{"formula": "(110) orthorhombic CrAg3Cl4 surface", "sg": "Pmn2_1", "xc": "ML-r²SCAN+rVV10", "ionization potential (IP) [eV]": 5.73}
{"formula": "crystalline AgTi on an amorphous ZrO2 substrate", "xc": "ML-DFT (r2SCAN)", "remark": "a learned potential made the glass; this method failed a lab check", "effective metal work function [eV]": 3.68}
{"formula": "amorphous magnesium germanium oxide (Mg0.78Ge0.22O1.22)", "xc": "ML-DFT (r2SCAN)", "remark": "a learned potential made the glass", "DC dielectric constant": 10.1}
{"formula": "(110) tetragonal SnAl2Te surface", "sg": "I-42d", "xc": "ML-DFT (r2SCAN)", "specific surface energy [J/m2]": 0.61}